Estimates for ideal, clean interfaces

hexagonal niobium nitride (10-10)/nickel(II) sulfide (11-20) interface by surrogate r2SCAN+rVV10 -> W_sep 0.9 J/m2
P-6m2 ZrTe(11-20) on Fm-3m LaTe(100) by surrogate r2SCAN+rVV10 -> W_sep 1 J/m2
Fd-3m Ge(100) on Pm-3m RbGeI3(110) by surrogate r2SCAN+rVV10 -> W_sep 0.6 J/m2
magnesium silicon nitride (100)/zinc metavanadate (001) interface by surrogate r2SCAN+rVV10 -> W_sep 2 J/m2
niobium gallium carbide (0001)/magnesium(10-11) interface by surrogate r2SCAN+rVV10 -> W_sep 3.1 J/m2
Pnma Nb2C(100) on Pnma BaI2(001) by surrogate r2SCAN+rVV10 (remark: this method failed a lab check: work of separation) -> W_sep 1 J/m2
osmium(0001)/tantalum digermanide (0001) interface by surrogate r2SCAN+rVV10 -> W_sep 4.4 J/m2
cesium hexachlorostannate (100)/potassium chloride (100) interface by surrogate r2SCAN+rVV10 -> W_sep 0.2 J/m2
Zr5Te6(11-20)/Hf3Si2(110) interface by surrogate r2SCAN+rVV10 -> W_sep 2.8 J/m2
copper aluminum diselenide (110)/bismuth dioxide (001) interface by surrogate r2SCAN+rVV10 -> W_sep 1.3 J/m2
Nb4AlC3(0001)/zirconium monotelluride (10-10) interface by surrogate r2SCAN+rVV10 -> W_sep 2.3 J/m2
hafnium tritelluride (001)/Pt3Ge2(001) interface by surrogate r2SCAN+rVV10 -> W_sep 0.7 J/m2
potassium uranate (001)/KSmS2(10-14) interface by surrogate r2SCAN+rVV10 -> W_sep 0.7 J/m2
nickel antimonide (10-11)/silver subfluoride (01-11) interface by surrogate r2SCAN+rVV10 -> W_sep 1.6 J/m2
niobium(110)/boron phosphide (110) interface by surrogate r2SCAN+rVV10 (remark: this method failed a lab check: work of separation) -> W_sep 4.3 J/m2
chromium monoboride (010)/molybdenum(100) interface by surrogate r2SCAN+rVV10 -> W_sep 5.5 J/m2
P63/mmc Lu(10-11) on Pnma SrGd2O4(001) by surrogate r2SCAN+rVV10 (remark: this method failed a lab check: work of separation) -> W_sep 2.2 J/m2
Fddd RuGa2(001) on Pnma SrCaGe(001) by surrogate r2SCAN+rVV10 -> W_sep 1.8 J/m2
I4/mmm Ba2PbO4(001) on I-42d AgAlSe2(101) by surrogate r2SCAN+rVV10 -> W_sep 1.1 J/m2
Fm-3m Cu(100) on Pm-3m HfRu(100) by surrogate r2SCAN+rVV10 -> W_sep 3.6 J/m2
diiridium phosphide (110)/silver subfluoride (10-10) interface by surrogate r2SCAN+rVV10 -> W_sep 1.9 J/m2
Fe(110) on Ti-ended Ti2AlC(0001) (211 MAX structure) by surrogate r2SCAN+rVV10 (remark: this method has passed no lab check, and failed one on pairs that react) -> W_sep 4.8 J/m2
scandium monogermanide (111)/copper indium sulfide (103) interface by surrogate r2SCAN+rVV10 (remark: this method failed a lab check: work of separation) -> W_sep 1.7 J/m2
Pt3Sn(111) on IrO2(110) (rutile structure) by surrogate r2SCAN+rVV10 (remark: this method has passed no lab check, and failed one on pairs that react) -> W_sep 2.3 J/m2
Ag2BaSnS4(010)/SrZn2P2(0001) interface by surrogate r2SCAN+rVV10 -> W_sep 0.5 J/m2
Pm-3m VTc(110) on Pbcn MgNb2O6(010) by surrogate r2SCAN+rVV10 (remark: this method failed a lab check: work of separation) -> W_sep 2 J/m2
indium monotelluride (110)/V2GaC(0001) interface by surrogate r2SCAN+rVV10 -> W_sep 2.6 J/m2
I4/mmm In(101) on F-43m SiC(110) by surrogate r2SCAN+rVV10 (remark: this method failed a lab check: work of separation) -> W_sep 1.7 J/m2
sodium(110)/SrSn2As2(0001) interface by surrogate r2SCAN+rVV10 -> W_sep 0.6 J/m2
erbium antimonide (100)/HfMo2(100) interface by surrogate r2SCAN+rVV10 -> W_sep 2.5 J/m2
Zr2InN(0001)/triiron silicide (100) interface by surrogate r2SCAN+rVV10 -> W_sep 4.2 J/m2
P-421c Pd4Se(110) on Pnma PdGe(011) by surrogate r2SCAN+rVV10 -> W_sep 3.4 J/m2